Learned estimates of DFT results for materials that may not exist:

formula; system; functional; remark; transition level above valence band (+1/0) [eV]
half-Heusler PtYSb; Pd replacing Sb; ML-r2SCAN with HSE06 band edges; further charges may be stable; 0.0